Estimates, from a fitted model

Each compound, then its ML-estimated thermal conductivity [W/(m K)]
RbHgBiSe3: 0.356
FeZr2O5: 3.71
CeAl4Sb12: 3.03
Cs3Ta2SnP3O12: 1.15
ZnCl: 2.77
Ba4GdB3S10: 0.83
Ca0.46Sr0.54F2: 4.29
Ge2Nd2O7: 2.21
Co0.94Rh0.06P3 [Im-3]: 22.7
SnS0.11Se0.89 [Pnma]: 1.13
Sr(ClO)2: 1.29
Ca4.94Nd0.06As3O12F: 2.20
Ba2Sb2Yb [P-3m1]: 1.00
RbTbO2: 3.23
YbAu1.8Bi0.2: 12.1
HoPtSb: 3.00